About these data: all values are estimated by a machine-learned model of the named method and are neither calculated nor measured. Some random noise has been added.

Entry for an extra Co atom between lattice sites at the interface of Tl on Si(001) (remark: an idealized interface): ML-predicted r2SCAN best-site segregation energy = -0.89 eV.
The segregation energy per dopant atom obtained with ML-predicted r2SCAN for As on the Si sublattice at the interface that SiGe(001) forms with Mg (hcp) (remark: an idealized interface) is about -2.92 eV.
The ML-predicted r2SCAN data give the segregation energy (energy change on moving the dopant from inside the semiconductor to its most stable interface site) for a substitutional As atom in the interfacial region of PdIn/Ge(001) (remark: an idealized interface) as -0.90 eV.
Applied to the Al_Si substitutional defect at the interface between Li and Si(001) (remark: an idealized interface), ML-predicted r2SCAN gives the best-site segregation energy as -1.5 eV.
